| formula | symmetry | system | method | remark | result |
|---|---|---|---|---|---|
| HfSiS/1L MoSSe (S side down) junction | - | - | ML-r2SCAN+rVV10 with HSE06 band edges | this method failed a lab check | electron barrier 0.48 eV |
| La5SnTe4(001) surface | I4/m | - | ML-r2SCAN+rVV10 | - | work function 2.91 eV |
| Pt3Cu | Pm-3m | vacancy-mediated platinum self-diffusion, path: the easiest | ML-r2SCAN on a learned potential's paths | - | migration barrier 1.38 eV |
| K2Au2SnS4 | P-1 | temperature: 300 | ML-r²SCAN | - | mean lattice thermal conductivity with one isotope of each element at 300 K by the Boltzmann equation in r2SCAN 0.66 W/(m K) |
| amorphous Ga14Ta11S61Te14 | - | - | an ML model of a learned potential | - | density 3.98 g/cm³ |
| amorphous SiO2/HfO2 with an oxide layer of 50% Dy and 50% Zr | - | - | ML-r²SCAN | a learned potential made the glass; this method failed a lab check; the HfO2 is largely crystalline | threshold shift -0.233 V |
| GaSiAs | Imm2 | - | ML-r²SCAN | - | estimated band gap 1.15 eV |
| In3Al5O12(110) surface | P-1 | - | ML-r²SCAN | - | ionization potential 6.83 eV |
| amorphous Zr40Ti38Si22 oxide | - | - | ML-r2SCAN+rVV10 | a learned potential made the glass | Young's modulus 111 GPa |
| Y4ZrFr4F2 | P-6m2 | - | ML-r2SCAN+rVV10 | - | estimated band gap 0.00 eV |
| In0.1875Al0.1875Ga0.625As0.5Sb0.5/MgSe0.875Te0.125 on InP(001) | - | - | ML-HSE06 + spin-orbit coupling | this method failed a lab check | electron barrier from the first layer into the second 0.37 eV |
| ZnCd2B4O10 | I212121 | - | ML-r²SCAN | - | bulk modulus 140 GPa |
| sumanene (C21H12) | - | - | ML-r2SCAN+rVV10 | - | hole mass 5.9 m_e |
| ScSbF6 | Fm-3m | - | ML-r²SCAN | - | hole mass 1.05 m_e |
| amorphous Si84La16 oxynitride with 37% N | - | - | ML-r²SCAN | a learned potential made the glass | estimated gap with tail states 3.31 eV |
| Th2Ni4CuGe3 | P-4m2 | - | ML-r²SCAN | - | formation energy -0.61 eV per atom |
| Sr2HfCu2O5 | P21 | calculated at 300 K | ML-r²SCAN | - | isotopically pure lattice thermal conductivity 2.23 W/(m K) |
| CsSb(SeO4)2 | P212121 | - | ML-r²SCAN | - | bulk modulus 20.8 GPa |
| junction between Y0.5La0.5ScO3 and CaTiO3, strained to LaAlO3 (001) | - | - | an ML model of a dielectric-dependent hybrid + spin-orbit coupling | this method failed a lab check | electron barrier from the first layer into the second -2.45 eV |
| SrZr0.75Sn0.25O3/Ba0.5Pb0.5SnO3 on BiScO3(001) | - | - | an ML model of a dielectric-dependent hybrid + spin-orbit coupling | this method failed a lab check | electron barrier from the first layer into the second -2.67 eV |
| andalusite (Al2SiO5) | - | Zn_Al | ML-HSE06 | further charges may be stable | transition level above valence band (0/-1) 1.29 eV |
| amorphous Zr44Te56 | - | - | ML-r2SCAN with HSE06's shift | a learned potential made the glass; this method failed a lab check | estimated Tauc gap 1.79 eV |
| TiAl (101) coating on MgWO4 (010) | - | - | ML-r2SCAN+rVV10 with HSE06 band edges | - | electron barrier 0.44 eV |
| Cs2TiTeSe2 | Cmcm | - | ML-HSE06 | - | estimated band gap 1.56 eV |
| Mg2IrIn3 | P63/mmc | - | ML-r²SCAN | - | plasma frequency 4.71 eV |
| Rh | Fm-3m | dilute Co solute | ML-r²SCAN | - | heat of solution from its element 0.16 eV |
| CdBe2Te3 | Cc | - | ML-r²SCAN | - | hole mass 0.50 m_e |
| TaS2/1L ZrS2 junction | - | - | ML-r2SCAN+rVV10 with HSE06 band edges | this method failed a lab check | electron barrier 1.03 eV |
| amorphous W66B12Zr22 | - | - | ML-r²SCAN | a learned potential made the glass | density 14.37 g/cm³ |
| PdSi3P4 | Pmn21 | - | ML-r²SCAN | - | static dielectric constant 17.0 |
| Cu3TaS4 (100) on hexagonal MoTe2 (0001), coincidence cell 2 | - | - | ML-r2SCAN+rVV10 with HSE06 band edges | - | valence offset (film less substrate) -0.16 eV |
| Sb (0001) coating on SrMoO4 (112) | - | - | ML-r2SCAN+rVV10 | this method failed a lab check | work of separation 0.33 J/m² |